Surrogate-model predictions

According to surrogate r2SCAN+rVV10, Ag2SiS3(001) covered by Ti3InN(100) (remark: this method failed a lab check: work of separation) has a separation work of 1.83 J/m2.

At the surrogate r2SCAN+rVV10 level, P4/mmm NbIr(101) on P63/mmc ScTe(10-10) shows a separation work of 1.71 J/m2.

At the surrogate r2SCAN+rVV10 level, Sr(111) on Sr2TiO4(001) (K2NiF4 structure) (remark: this method failed a lab check: a work of adhesion's change between two substrates) shows an ideal work of separation (W_sep) of 0.82 J/m2.

According to surrogate r2SCAN+rVV10, Ni3P(110) covered by ScSb(100) has a separation work of 1.9 J/m2.

At the surrogate r2SCAN+rVV10 level, CsICl2(01-12) covered by SnS2(0001) shows a separation work of 0.15 J/m2.

According to surrogate r2SCAN+rVV10, I4/mmm Pt2Si(100) on I41/amd BaCu2O2(100) (remark: this method failed a lab check: work of separation) has a separation work of 1.49 J/m2.

According to surrogate r2SCAN+rVV10, LaCd(110) covered by TaB(001) has a separation work of 2.72 J/m2.

At the surrogate r2SCAN+rVV10 level, YbHg(110) covered by hexagonal C(0001) shows a separation work of 1.01 J/m2.

According to surrogate r2SCAN+rVV10, Pt2B(0001) covered by Cd(0001) has a separation work of 2.82 J/m2.

At the surrogate r2SCAN+rVV10 level, P4/nmm WO3(001) on I4/mmm CsAuCl3(001) shows a separation work of 0.22 J/m2.

At the surrogate r2SCAN+rVV10 level, Sr(0001) covered by TiW(111) [bcc (111)] shows a separation work of 2.45 J/m2.

According to surrogate r2SCAN+rVV10, MgSiAs2(001) covered by BiCuS2(001) has a separation work of 0.76 J/m2.

At the surrogate r2SCAN+rVV10 level, CaWO4(001) (scheelite structure) covered by Pt3Sn(111) (remark: this method failed a lab check: a work of adhesion's change between two substrates) shows an ideal work of separation (W_sep) of 0.49 J/m2.

At the surrogate r2SCAN+rVV10 level, ε-GaSe(0001) covered by WSi2(001) (remark: this method failed a lab check: work of separation) shows a separation work of 0.43 J/m2.

At the surrogate r2SCAN+rVV10 level, BaO2(001) covered by Cu2ZnGeSe4(101) shows a separation work of 0.38 J/m2.

According to surrogate r2SCAN+rVV10, Co2MnGa(110) covered by Zr5Al3C(10-10) has a separation work of 3.7 J/m2.